At the ML-r²SCAN+rVV10 level, TiN (001) on ScB$_2$ (10$\bar{1}$1) (remark: this method failed a lab check) shows a work of separation of 1.85 J/m².

At the ML-r²SCAN+rVV10 level, Sr (111) on C49-structured TiSi$_2$ (001) (remark: this method failed a lab check) shows a work of separation of 1.73 J/m².

At the ML-r²SCAN+rVV10 level, Pd(001) on Zr-ended Zr2SnC(0001) (211 MAX structure) (remark: this method failed a lab check) shows a work of separation of 5.51 J/m².

According to ML-r²SCAN+rVV10, TiN(001) on Pd2Si(10−11) (Fe2P structure) (remark: this method failed a lab check) has a work of separation of 1.68 J/m².

At the ML-r²SCAN+rVV10 level, La (001) on W-terminated WC (0001) (remark: this method failed a lab check) shows a work of separation of 2.75 J/m².

According to ML-r²SCAN+rVV10, Pd (111) on CoSi (001) (remark: this method failed a lab check) has a work of separation of 3.97 J/m².

At the ML-r²SCAN+rVV10 level, CuAu (101) on ZrSi$_2$ (001) (remark: this method failed a lab check) shows a work of separation of 2.60 J/m².

At the ML-r²SCAN+rVV10 level, Au (111) on AlF$_3$ (01$\bar{1}$2) (remark: this method failed a lab check) shows a work of separation of 0.30 J/m².